Estimated by a model fitted to DFT

| compound | functional | remark | work of separation W_sep [J/m^2] |
|---|---|---|---|
| Nb3Sn (110) [Pm-3n] on a K2S (110) [Fm-3m] substrate | ML-predicted r2SCAN+rVV10 | this method failed a lab check: work of separation | 1.35 |
| NbIr3 (111) [Pm-3m] on an In (001) [I4/mmm] substrate | ML-predicted r2SCAN+rVV10 | - | 2.88 |
| Pd2B (101) [Pnnm] on a BP (110) [F-43m] substrate | ML-predicted r2SCAN+rVV10 | this method failed a lab check: work of separation | 1.83 |
| P42/mnm ZnSb2O6(100) on Cmcm InI(010) | ML-predicted r2SCAN+rVV10 | - | 0.6 |
| NbRh3 (100) [Pm-3m] on a BaAu2P4 (111) [Fddd] substrate | ML-predicted r2SCAN+rVV10 | this method failed a lab check: work of separation | 2.77 |
| PrMg2 (111) [Fd-3m] on a B6As (01-12) [R-3m] substrate | ML-predicted r2SCAN+rVV10 | this method failed a lab check: work of separation | 2.86 |
| Sc (0001)/Sr-ended SrHfO3 (101) | ML-predicted r2SCAN+rVV10 | this method failed a lab check: a work of adhesion's change between two substrates | 1.53 |
| TaO2 (110) [P4_2/mnm] on a LuMg (110) [Pm-3m] substrate | ML-predicted r2SCAN+rVV10 | - | 2.59 |